Surrogate-model predictions for real and hypothetical materials (not simulated directly):

Calculations on the InPt5Co2 (112) surface [P4/mmm] with ML-DFT-r2SCAN yield a workfunction of 5.0 eV.

With ML-r²SCAN+rVV10 with HSE06 band edges, we obtain for 4H SiC(11-20) on P2/c ScTaO4(010), fit 2 an Ev(film) - Ev(substrate) of 3.1 eV.